# Predictions of a model fitted to DFT for real and hypothetical materials (not first-principles results)

[ML-r2SCAN+rVV10] bilayer of NbTe2Cl2 (remark: this method failed a lab check): interfacial work of separation = 0.247 J/m^2
[ML-r2SCAN+rVV10] bilayer of Ni3Ge4O10(OLi)2 (remark: this method failed a lab check): interfacial work of separation = 0.389 J/m^2
[ML-r2SCAN+rVV10] bilayer of FeI2 (remark: this method failed a lab check): interfacial work of separation = 0.216 J/m^2
[ML-r2SCAN+rVV10] bilayer of ScBr3 (remark: this method failed a lab check): interfacial work of separation = 0.179 J/m^2
[ML-r2SCAN+rVV10] bilayer SnSb2Te4 (remark: this method failed a lab check): interfacial work of separation = 0.326 J/m^2
[ML-r2SCAN+rVV10] bilayer LiTa2S4 (remark: this method failed a lab check): interfacial work of separation = 0.395 J/m^2
[ML-r2SCAN+rVV10] bilayer of MgTeO3(H2O) (remark: this method failed a lab check): interfacial work of separation = 0.389 J/m^2
[ML-r2SCAN+rVV10] bilayer of InCl3 (remark: this method failed a lab check): interfacial work of separation = 0.170 J/m^2